Estimated by a model fitted to DFT

* polar orthorhombic hafnium oxide in Pca2<sub>1</sub>, pair made of the vanadium interstitial and a missing Hf atom: ML-estimated HSE06 hybrid DFT E<sub>bind</sub> for (V<sub>Hf</sub>–vanadium<sub>i</sub>)′′′′′ formed from V<sub>Hf</sub>′′′′ + vanadium<sub>i</sub>′ (> 0 is attractive) 0.61 eV
* beryllium oxide in P6<sub>3</sub>mc, V<sub>Be</sub>-mediated Na<sub>Be</sub> diffusion, wurtzite, q = -3: surrogate HSE06 hybrid DFT migration barrier 2.2 eV